# Surrogate-model predictions for known or invented materials (not simulated directly)

We ran ML-r²SCAN+D3 on melt-quenched amorphous GeSiTe (atomic ratio Ge:Si:Te = 9:14:77) (remark: a learned potential made the glass) and found that its formation energy E_f is 0.1 eV atom⁻¹.

We ran ML-DFT-HSE06 on monoclinic germylpotassium (#7) and found that its predicted bandgap energy is 3.0 eV.

When a Dy-on-Cl antisite in tetragonal DyLaO2Cl2 (#99) (defect formation energy minimized over growth conditions) is calculated with ML-r²SCAN with HSE06 band edges (remark: further charges may be stable), the formation energy for EF in the middle of the band gap is 1.0 eV.

When P4/nmm BiOI(001) on Cm B4C(010) is calculated with ML-r²SCAN+rVV10 (remark: this method failed a lab check), the ideal work of separation is 0.5 J/m2.

When Y5As3Se3 (Cm) is calculated with ML-HSEsol (remark: without LO-TO splitting), the highest optical phonon frequency at Γ is 227 cm⁻¹.

When the monoclinic DySrCsSe3(0 0 1) surface (#15) (from the bulk band edges) is calculated with ML-r²SCAN+rVV10 (remark: 4f levels left out), the IP is 3.6 eV.

We ran ML-r²SCAN with HSE06's shift on amorphous Sb31Ge38S20Te11 (remark: a learned potential made the glass; this method failed a lab check) and found that its predicted optical band gap (Tauc) is 0.3 eV.

We ran ML-DFT-r2SCAN on orthorhombic Pd3Te4B2 (#29) and found that its bulk modulus is 79 GPa.

We ran ML-r²SCAN+D3 on melt-quenched amorphous SiS (atomic ratio Si:S = 11:89) (remark: a learned potential made the glass) and found that its predicted gap without tail states is 2.6 eV.

We ran ML-r²SCAN+rVV10 on GaP(110) (F-43m) on SrGeAs2(010) (Cmce) (remark: this method failed a lab check) and found that its ideal work of separation is 0.7 J/m2.

When orthorhombic ZnMg3Li (#63) is calculated with ML-DFT-r2SCAN, the intraband plasma frequency is 6.4 eV.

We ran ML-HSE06 + SOC on In0.4375Al0.5625Sb/Hg0.0625Zn0.9375Se on a (001) InP substrate (remark: this method failed a lab check) and found that its Ev(In0.4375Al0.5625Sb) - Ev(Hg0.0625Zn0.9375Se) is 1.5 eV.

We ran ML-DFT-r2SCAN on amorphous SiO2/HfO2 with an oxide layer of 75% Mg and 25% Li (remark: a learned potential made the glass; this method failed a lab check; the HfO2 is largely crystalline) and found that its threshold-voltage change (ΔVTH) is -0.53 V.

We ran ML-r²SCAN+rVV10 on RbKCSeS2 (P-1) and found that its valence-band hole effective mass is 2.7 m₀.

We ran an ML model of the study of adsorption in HSE06+D4 (starting from r²SCAN's structures) on the trigonal MgCaBa2O4(0001) surface (#164) and found that its E_ads of OH (HSE06+D4) is 0.6 eV.

We ran ML-DFT-r2SCAN on the monoclinic Eu3As2O6(2 0 -1) surface (#15) and found that its vacuum work function is 2.8 eV.

We ran ML-r²SCAN+rVV10 on CdIn2GeP4 (I-42m) and found that its formation energy is -0.3 eV atom⁻¹.

When tetragonal Sn8Ag3Ac3Sr3Se5S12 (#121) is calculated with ML-r²SCAN+rVV10, the conduction-band effective mass is 0.4 m₀.

When monoclinic La4SiTe2Se (#10) is calculated with ML-DFT-HSE06, the predicted bandgap energy is 0.0 eV.

We ran ML-DFT-HSE06 on interstitial F in orthorhombic Hg2PbF6 (#71) (remark: further charges may be stable) and found that its (0/-) acceptor level above the valence band is 0.9 eV.

When the monoclinic HgBa2O3(0 1 0) surface (#9) (from the bulk band edges) is calculated with ML-DFT-HSE06, the IP is 4.3 eV.

When a CuZn(110) coating on zircon-structured ZrSiO4(101) is calculated with ML-r²SCAN+rVV10 with HSE06 band edges, the n-type barrier height is 2.7 eV.

We ran ML-DFT-r2SCAN on orthorhombic Mn2MgB6 (#71) and found that its predicted bandgap energy is 0.0 eV.

When BaSn (Pnma) is calculated with ML-DFT-r2SCAN, the intrinsic resistivity at 300 K is 83 micro-ohm cm.